Crystal	Symmetry	Method	Predicted E<sub>g</sub> [eV]
Tl<sub>2</sub>PbZrS<sub>4</sub>	I-42m	ML-r2SCAN+rVV10	1.72
Ba2Sr9Ca6Y3Mg2Zn6	Cmmm	ML-r2SCAN	0.00
Sc<sub>3</sub>InTe<sub>6</sub>	R3	ML-r2SCAN	0.51
Cr<sub>3</sub>Cu<sub>6</sub>Sn<sub>2</sub>Te<sub>12</sub>	P-42m	ML-r2SCAN	0.00
Mg<sub>8</sub>AgCu<sub>2</sub>	Cm	ML-r2SCAN	0.00
La<sub>2</sub>Zn<sub>8</sub>Ir<sub>8</sub>Rh	P2<sub>1</sub>3	ML-r2SCAN	0.00
NaHfMgSn<sub>3</sub>Pd<sub>2</sub>	P31m	ML-r2SCAN	0.00
Y<sub>3</sub>Al<sub>2</sub>ZnAg<sub>12</sub>	I-4m2	ML-r2SCAN	0.00
In31BO48	R3	ML-r2SCANh	2.56
Mg<sub>12</sub>PtAl<sub>6</sub>	R-3	ML-r2SCAN	0.00
KAu3Sc4	P4/mmm	ML-r2SCAN	0.00
Sr<sub>2</sub>Fe<sub>7</sub>Ge<sub>3</sub>B<sub>2</sub>	P2/m	ML-r2SCAN	0.00
Y9InSb17Ru5	P-3m1	ML-r2SCAN+rVV10	0.00
CaSiCrSn	P4mm	ML-r2SCAN	0.00
Zr<sub>3</sub>Sn<sub>2</sub>N	P4<sub>1</sub>32	ML-r2SCANh	0.00
Ni2BrO6	P4/mmm	ML-r2SCAN+U	0.00